Machine-learning estimates, not calculations

diamond cubic Si, complex of Ga at a site normally held by Si and Ag occupying one Si site at nearest-neighbour separation; ML-HSE06; fixed-charge binding energy for Ag_Si(+1) + Ga_Si(-1) → Ag_Si–Ga_Si(0) 1.16 eV
polar orthorhombic HfO2, Mo on the Hf sublattice and Ti occupying one Hf site side by side; estimated HSE06; binding energy of the neutral pair 0.08 eV
β-Ga2O3, Ni on Ga's site next to interstitial N; ML-estimated HSE06; charge-conserving binding energy for Ni_Ga(0) + N_i(+2) → Ni_Ga–N_i(+2) 0.6 eV
α-quartz SiO2 [P3221], complex of an interstitial H atom and the V_Si defect at nearest-neighbour separation; ML-estimated HSE06; complex binding energy with E_F at the valence band's top 1.47 eV
α-Al2O3, Sb_Al-Sr_Al complex; ML-predicted HSE06; complex binding energy for total charge +3 -0.12 eV
wurtzite AlN, complex of Ge replacing an Al atom and P substituting for Al; ML-predicted HSE06; pair binding energy for a Fermi level at mid-gap -1.1 eV
4H-SiC, Co_i interstitial beside a F_C substitution; ML-estimated HSE06; binding energy at E_F = the valence band's top -1.87 eV
wurtzite GaN, Ga at a site normally held by N directly beside Fe at a site normally held by Ga; ML-predicted HSE06; binding energy with the Fermi level at the valence band's top 1.45 eV
C [Fd-3m], beryllium on the carbon site paired with beryllium on the carbon site; surrogate HSE06; binding energy at E_F = the valence band's top 4.24 eV